Rough figures, taken from calculations and perturbed at random.

For a film of Pa3̄ RuTe₂ (111) on R3m ZrCl₂ (0001), we find the approximate r²SCAN+rVV10 with HSE06 band edges conduction band offset (RuTe₂ relative to ZrCl₂) to be -2.09 eV.
Note on a film of Fm3̄m KBr (110) on F4̄3m GaP (110): conduction band offset (KBr relative to GaP) with approximate r²SCAN+rVV10 with HSE06 band edges is 0.4 eV.
The approximate r²SCAN+rVV10 with HSE06 band edges conduction band offset (ZnO₂H₂ relative to SrWO₄) for P212121 ZnO2H2(001) on I41/a SrWO4(101) is -1.14 eV.
For a system consisting of R-3m CdCN2(11-20) on F-43m ScAuSn(110), the approximate r²SCAN+rVV10 with HSE06 band edges conduction band offset (CdCN₂ relative to ScAuSn) is 0.95 eV.
We report the approximate r²SCAN+rVV10 with HSE06 band edges conduction band offset (Li₂Se relative to Cd₂GeAs₄) for a film of Fm3̄m Li₂Se (111) on Pnma Cd₂GeAs₄ (100) as about 2.08 eV.
Here the conduction band offset (GaN relative to K₃Bi) for a film of P6₃mc GaN (101̄0) on P6₃/mmc K₃Bi (0001) is given by approximate r²SCAN+rVV10 with HSE06 band edges as about 2.40 eV.
Approximate r²SCAN+rVV10 with HSE06 band edges predicts the conduction band offset (PrAlO₃ relative to SrZnF₄) for R-3c PrAlO3(01-12) on I41/a SrZnF4(001) (remark: 4f levels left out) to be about 2.73 eV.
If approximate r²SCAN+rVV10 with HSE06 band edges is used for a film of P3̄m1 TiS₂ (0001) on P6₃mc MgTe (101̄0), the resulting conduction band offset (TiS₂ relative to MgTe) is about -1.91 eV.
